Estimates, from a fitted model

Table. ML-estimated thermal conductivity [W/(cm K)].
BiCdLi: 0.025
GdO₁₀Sr₄Y₃: 0.014
B₃ErO₁₀Sr₄: 0.016
Zn0.8Pd0.2S: 0.043
AsCsMg: 0.023
TlH2N3O7F6: 0.010
Se₆Si₂Zn₃: 0.026
NaCaBi: 0.018
S₃Tl: 0.009
MgInCu2S4: 0.036
Ca₀.₉₉₄Sr₀.₀₁Mg₀.₉₈₂Ni₀.₀₁₁Mn₀.₀₀₃C₂O₆: 0.055
Al₀.₁Sn₀.₉Ge: 0.043
CrGeSe₃: 0.028
ordered Al₀.₅Ga₀.₅Bi: 0.08
Be₂CaSb₂: 0.073
Cl₃N: 0.016
BaMg(SiO3)2: 0.025
Zr₀.₉Ru₀.₁CoSb: 0.09
As₃Cl₁₀Rb: 0.0062
Eu₂GeS₁₀Sb₄: 0.0074
Cs3Sb2I6F3: 0.0029
GaHo₃NiSe₇: 0.010
Mn₄P₂Sr: 0.032
H₃In₃Sb₄: 0.026
InS₃: 0.020
ScGaCl6 (Fm-3m): 0.015
Cl₄DyLi: 0.012
AlFMn: 0.10
F₅Pd₂Rb: 0.022
Al2PdO4: 0.11
Al₂K₄P₄Zn: 0.017
Ba₉Hf₃Mn₂Se₁₉: 0.0059